Machine-learning estimates, not calculations

Pmmn Cu3Al(100)/Pnma YCrO3(110) interface by ML-predicted r2SCAN+rVV10 (remark: this method failed a lab check: work of separation) → ideal work of separation 1.39 J m-2
I4/mmm Ca4As2O(001) on Fm-3m SrTe(100) by ML-predicted r2SCAN+rVV10 → ideal work of separation 1.06 J m-2
P63/mmc NbSe2(0001)/P42/mmc PtS(101) interface by ML-predicted r2SCAN+rVV10 (remark: this method failed a lab check: work of separation) → ideal work of separation 0.47 J m-2
P6/mmm LaGa2(0001)/Fm-3m SnTe(100) interface by ML-predicted r2SCAN+rVV10 (remark: this method failed a lab check: work of separation) → ideal work of separation 1.73 J m-2
F-43m ZnS(111)A/P-3m1 HfSe2(0001) interface by ML-predicted r2SCAN+rVV10 → ideal work of separation 0.28 J m-2
Fm-3m ScS(100)/Pnma BaH2(100) interface by ML-predicted r2SCAN+rVV10 (remark: this method failed a lab check: work of separation) → ideal work of separation 0.91 J m-2
Fd-3m SrPd2(100)/P63/mmc Be(0001) interface by ML-predicted r2SCAN+rVV10 → ideal work of separation 2.88 J m-2
P-6m2 TaN(10-10) on Fm-3m CaO(100) by ML-predicted r2SCAN+rVV10 (remark: this method failed a lab check: work of separation) → ideal work of separation 0.72 J m-2